Machine-learning estimates, not calculations

* silver(111) (Fm-3m)/YGe(111) (Cmcm) interface: surrogate r2SCAN+rVV10 work per unit area to separate the interface into two free surfaces 1.68 J/m2
* LaCuO3(01-12) (R-3c)/mercuric fluoride (100) (Fm-3m) interface: surrogate r2SCAN+rVV10 (remark: this method failed a lab check: work of separation) work per unit area to separate the interface into two free surfaces 2.22 J/m2
* Pnma Mg2SiO4(101) on P63/mmc YCuO2(11-20): surrogate r2SCAN+rVV10 work per unit area to separate the interface into two free surfaces 2.07 J/m2
* zirconium monogermanide (110) (Pnma)/platinum manganese (110) (P4/mmm) interface: surrogate r2SCAN+rVV10 work per unit area to separate the interface into two free surfaces 2.88 J/m2
* YbHg(100) (Pm-3m)/Ti3O(10-11) (P-31c) interface: surrogate r2SCAN+rVV10 work per unit area to separate the interface into two free surfaces 2.68 J/m2
* titanium nitride (100) (Fm-3m)/thallium bismuth sulfide (0001) (R-3m) interface: surrogate r2SCAN+rVV10 (remark: this method failed a lab check: work of separation) work per unit area to separate the interface into two free surfaces 0.34 J/m2
* thulium(10-10) (P63/mmc)/tetrairon nitride (110) (Pm-3m) interface: surrogate r2SCAN+rVV10 work per unit area to separate the interface into two free surfaces 3.42 J/m2
* tetrapalladium sulfide (100) (P-421c)/Sr2Sn(100) (Pnma) interface: surrogate r2SCAN+rVV10 (remark: this method failed a lab check: work of separation) work per unit area to separate the interface into two free surfaces 2.54 J/m2
* vanadium(110) (Im-3m)/PdGa(110) (P213) interface: surrogate r2SCAN+rVV10 work per unit area to separate the interface into two free surfaces 3.64 J/m2
* lanthanum aluminate (11-20) (R-3c)/cesium bromide (110) (Pm-3m) interface: surrogate r2SCAN+rVV10 work per unit area to separate the interface into two free surfaces 0.48 J/m2
* MgPd(110) (Pm-3m)/nickel carbide (10-14) (R-3c) interface: surrogate r2SCAN+rVV10 work per unit area to separate the interface into two free surfaces 2.93 J/m2
* iron platinum (100) (P4/mmm)/ruthenium(10-10) (P63/mmc) interface: surrogate r2SCAN+rVV10 work per unit area to separate the interface into two free surfaces 4.44 J/m2